Estimated by a model fitted to DFT

Q: What does surrogate HSE06 give for C on Si's site next to In on Si's site in 4H-SiC?
A: The binding energy, neutral complex from neutral partners is 0.52 eV.

Task: estimate the surrogate HSE06 result for the nearest-neighbour pair of substitutional Si on the Hf site and the Cr interstitial in monoclinic HfO2 [P21/c].
Answer: complex binding energy with E_F at mid-gap 1.44 eV